At the ML-r2SCAN+rVV10 level, Fm-3m BaSe(100) on R-3m BaTiF6(01-12) (remark: this method failed a lab check) shows an interfacial work of separation of 0.40 J/m2.
At the ML-r2SCAN+rVV10 level, BP (110) deposited on Rb2SnCl6 (111) (remark: this method failed a lab check) shows an interfacial work of separation of 0.20 J/m2.
According to ML-r2SCAN+rVV10, SrSn (010) deposited on CoPt (101) (remark: this method failed a lab check) has an interfacial work of separation of 1.79 J/m2.
According to ML-r2SCAN+rVV10, P42/mnm RuO2(100) on P63/mmc Ta2GaC(0001), fit 2 (remark: this method failed a lab check) has an interfacial work of separation of 5.72 J/m2.
At the ML-r2SCAN+rVV10 level, AlInP2 (100) [zincblende (110)] deposited on GaGeTe (0001) (remark: this method failed a lab check) shows an interfacial work of separation of 0.23 J/m2.
According to ML-r2SCAN+rVV10, cubic ZnS (110) deposited on Cs2O (0001), fit 2 (remark: this method failed a lab check) has an interfacial work of separation of 0.28 J/m2.
According to ML-r2SCAN+rVV10, bcc W (110) deposited on hexagonal MoS2 (0001), fit 2 (remark: this method failed a lab check) has an interfacial work of separation of 1.60 J/m2.
At the ML-r2SCAN+rVV10 level, In6S7 (001) deposited on Au (111) (remark: this method failed a lab check) shows an interfacial work of separation of 0.95 J/m2.
According to ML-r2SCAN+rVV10, PdGa (111) deposited on Ge2As2Te5 (0001) (remark: this method failed a lab check) has an interfacial work of separation of 1.16 J/m2.
According to ML-r2SCAN+rVV10, Fm-3m NaCl(100) on I4/mmm TiGa3(001) (remark: this method failed a lab check) has an interfacial work of separation of 0.47 J/m2.
At the ML-r2SCAN+rVV10 level, Pt2B (10-10) deposited on GaAs (111)B (remark: this method failed a lab check) shows an interfacial work of separation of 2.09 J/m2.
At the ML-r2SCAN+rVV10 level, ScRh3 (100) deposited on TiSi (110) (remark: this method failed a lab check) shows an interfacial work of separation of 4.81 J/m2.
At the ML-r2SCAN+rVV10 level, rhombohedral Al2O3 (0001) deposited on CdF2 (111) (remark: this method failed a lab check) shows an interfacial work of separation of 1.28 J/m2.
According to ML-r2SCAN+rVV10, Ag (111) deposited on BaO (100) (remark: this method failed a lab check) has an interfacial work of separation of 0.64 J/m2.
According to ML-r2SCAN+rVV10, Fd-3m Pd13Te3(100) on Pm-3m TlBr(110) (remark: this method failed a lab check) has an interfacial work of separation of 1.07 J/m2.
According to ML-r2SCAN+rVV10, SrCO3 (001) deposited on cubic GaN (110) (remark: this method failed a lab check) has an interfacial work of separation of 0.92 J/m2.